Estimates for ideal, clean interfaces

surrogate r2SCAN+rVV10 run on HoTl(111) (Pm3̄m) on a SnTe(111) (Fm3̄m) substrate (remark: this method failed a lab check: work of separation) finished: work of separation = 1.9 J/m²